Neither calculated nor measured, every value below is a machine-learned model's estimate of what the named method would find. Some random noise has been added.

Modelling a complex of one vacancy and three Mg and one Al on adjoining lattice sites in silicon (remark: all defects neutral) with ML-estimated HSE06, one finds that the total binding energy is 5.9 eV.
[ML-estimated HSE06] The capture energy (drop in energy on adding one neutral interstitial to the neutral cluster) for the complex formed when the Au_i defect joins a vacancy with two Te on neighbouring lattice sites in Ge is about 3.0 eV.
If ML-estimated HSE06 is used for the first-neighbour pair formed by Ga on a host lattice site and a substitutional Ga atom in germanium (remark: all defects neutral), the resulting binding energy is 0.4 eV.
We report the ML-estimated HSE06 interstitial detachment energy (cost of moving the added interstitial far from the cluster, all species neutral) for an interstitial C atom trapped by the vacancy-centred Al2V cluster in germanium as about 5.56 eV.
The short answer is that the ML-estimated HSE06 complex binding energy (sum of the two neutral formation energies minus that of the neutral pair) for one Au atom in an interstitial position immediately neighbouring one Co atom in place of a host Si atom in Si is 2.1 eV.
For a single Ge atom replacing Si and substitutional Pd on the Si site side by side in Si, the binding energy (neutral pair relative to its separate neutral parts, positive if bound) at the ML-estimated HSE06 level of theory is 0.1 eV.
As for Ru on the Si sublattice and a single Zr atom replacing Ge on neighbouring sites in SiGe, ordered as zinc blende (the real alloy is random) (remark: all defects neutral), the defect-pair binding energy with ML-estimated HSE06 comes out at 1.6 eV.
With the ML-estimated HSE06 functional, the neutral-state binding energy for one Zn atom in place of a host Ge atom and the Co interstitial on neighbouring sites in Ge (Fd-3m) works out to 1.2 eV.
The table lists the ML-estimated HSE06 pair stabilization energy (energy saved by combining two neutral defects into a neutral complex) for the nearest-neighbour pair of the Ta interstitial and substitutional O in silicon as about 2.29 eV.
For the nearest-neighbour configuration of one Sc atom in an interstitial position and Ni on the Si sublattice in Si (Fd-3m) (remark: all defects neutral), ML-estimated HSE06 gives the defect-defect binding energy as 2.11 eV.
